ML-r2SCAN+U predicts that ordered Ba<sub>0.75</sub>Ca<sub>0.25</sub>Ni<sub>2</sub>F<sub>6</sub> (space group #162) has an energy separation to the next valence band of the same spin of 0.003 eV.